formula & symmetry & theory & E$_{ads}$(H) from RPBE [eV] \\
\hline
Ti$_{4}$LaPd$_{4}$P$_{4}$ (231) & I4/m & ML-RPBE & -0.54 \\